Surrogate-model predictions for materials that may not exist

crystal  space group  case  method  remark  result
amorphous Y57Si28Al15 oxide  -  -  ML-r2SCAN+rVV10  a learned potential made the glass  density 4.2 g/cm³
Rb₃MnAl₂O₆(OH)₄  P2  -  ML-r2SCAN  -  estimated band gap 0.7 eV
AlSb/In₀.₆₂₅Al₀.₃₇₅As₀.₄₃₇₅Sb₀.₅₆₂₅ heterojunction on a (001) GaSb substrate  -  -  ML-HSE06 + SOC  this method failed a lab check  electron barrier from the first layer into the second -0.6 eV
monolayer GaSe on PtTe2  -  -  ML-r2SCAN+rVV10  -  unrelaxed work of separation 0.2 J/m²
amorphous SiO2/HfO2 with an oxide layer of 75% U and 25% Rb  -  -  ML-r2SCAN  a learned potential made the glass; this method failed a lab check; the HfO2 is largely crystalline  threshold shift -0.57 V
SrNb4Ni2O13  P21  -  ML-HSE06  -  estimated band gap 3.8 eV
SrMg8Cd3S12  P1  -  ML-r2SCAN  -  hole mass 2.3 m_e
bilayer TiSe₂  -  -  ML-r2SCAN+rVV10  this method failed a lab check  work of separation 0.33 J/m²
Ba₂TlNbO₆  Fm3̄m  C dopant on an O site (C_O)  ML-HSE06  further charges may be stable  transition level above valence band (0/-1) 2.6 eV
CdGeN₂  Pna2₁  Sb dopant on a Ge site (Sb_Ge)  ML-r2SCAN with HSE06 band edges  further charges may be stable  transition level above valence band (0/-1) 2.6 eV
Na₅Mg₃Ta₂O₁₀  C2  -  ML-HSE06, on the structure from r2SCAN+U  -  electronic permittivity in HSE06 3.5
CuTeO₃·2H₂O  P2₁2₁2₁  -  ML-HSE06  -  estimated band gap 4.1 eV